Machine-learning estimates, not calculations

| Crystal | Functional | Remark | Result |
|---|---|---|---|
| R-3c Zr3O(10-11) on P42/mnm MoO2(001) | ML-r2SCAN+rVV10 | - | work of separation per unit area 3.67 J/m^2 |
| tetragonal Nb21S8(100) on top of tetragonal Ta3B2(110) | ML-r2SCAN+rVV10 | - | work of separation per unit area 4.46 J/m^2 |
| cubic TiRu(111) on top of hcp Er(10-11) | ML-r2SCAN+rVV10 | - | work of separation per unit area 4.03 J/m^2 |
| Pm-3m LiTl(110) on Fm-3m KBr(100) | ML-r2SCAN+rVV10 | this method failed a lab check: work of separation | work of separation per unit area 0.3 J/m^2 |
| cubic V3Si(100) on top of trigonal ZrTe2(0001) | ML-r2SCAN+rVV10 | - | work of separation per unit area 1.66 J/m^2 |
| bcc Cr(110) on top of trigonal Ni2In3(10-10) | ML-r2SCAN+rVV10 | - | work of separation per unit area 3.18 J/m^2 |
| I41/a HfGeO4(001) on Fm-3m KBr(100) | ML-r2SCAN+rVV10 | - | work of separation per unit area 0.31 J/m^2 |
| bcc W(100) on top of rhombohedral Y6WO12(01-12) | ML-r2SCAN+rVV10 | this method failed a lab check: work of separation | work of separation per unit area 2.34 J/m^2 |
| cubic LaSn3(100) on top of cubic ZnS(100) | ML-r2SCAN+rVV10 | this method failed a lab check: work of separation | work of separation per unit area 1.18 J/m^2 |
| cubic C(110) on top of ε-ZnO2H2(001) | ML-r2SCAN+rVV10 | - | work of separation per unit area 1.85 J/m^2 |
| anti-Ruddlesden-Popper Ca4P2O(001) on top of tetragonal BAsO4(100) | ML-r2SCAN+rVV10 | - | work of separation per unit area 1.18 J/m^2 |
| zinc-blende AlSb(110) on top of cubic TbNiSb(110) | ML-r2SCAN+rVV10 | - | work of separation per unit area 1.74 J/m^2 |
| cubic LaSn3(110) on top of CsCl-type PrHg(111) | ML-r2SCAN+rVV10 | - | work of separation per unit area 2.07 J/m^2 |
| GeO2(101) (rutile type) with a Ca(111) overlayer | ML-r2SCAN+rVV10 | this method failed a lab check: a work of adhesion's change between two substrates | interface separation energy 3.83 J/m^2 |
| hexagonal Ta4AlC3(0001) on top of orthorhombic Ta5B6(010) | ML-r2SCAN+rVV10 | - | work of separation per unit area 6.14 J/m^2 |
| rhombohedral PdCoO2(01-12) on top of ZrSi2-type HfGe2(021) | ML-r2SCAN+rVV10 | - | work of separation per unit area 1.75 J/m^2 |
| orthorhombic perovskite-structured NaTaO3(010) with a CoAl(110) overlayer | ML-r2SCAN+rVV10 | this method failed a lab check: a work of adhesion's change between two substrates | interface separation energy 0.6 J/m^2 |
| Pnma ZrPtGe(100) on Pm-3m LuPd(100) | ML-r2SCAN+rVV10 | - | work of separation per unit area 3.61 J/m^2 |
| HfO2(001) (baddeleyite type) with a Re(0001) overlayer | ML-r2SCAN+rVV10 | this method failed a lab check: a work of adhesion's change between two substrates | interface separation energy 1.6 J/m^2 |
| Pa-3 CuS2(110) on P21/m NbSe3(001) | ML-r2SCAN+rVV10 | - | work of separation per unit area 0.45 J/m^2 |
| cubic YPd3(111) on top of perovskite Ti3AlC(100) | ML-r2SCAN+rVV10 | - | work of separation per unit area 3.08 J/m^2 |
| scheelite-structured LiYF4(112) with an Ag(001) overlayer | ML-r2SCAN+rVV10 | this method failed a lab check: a work of adhesion's change between two substrates | interface separation energy 0.38 J/m^2 |
| wurtzite-structured GaN(10−10) with a Cu(001) overlayer | ML-r2SCAN+rVV10 | this method failed its lab check | interface separation energy 2.05 J/m^2 |
| P63/mmc GaS(0001) on C2/m ZnV2O6(001) | ML-r2SCAN+rVV10 | - | work of separation per unit area 0.2 J/m^2 |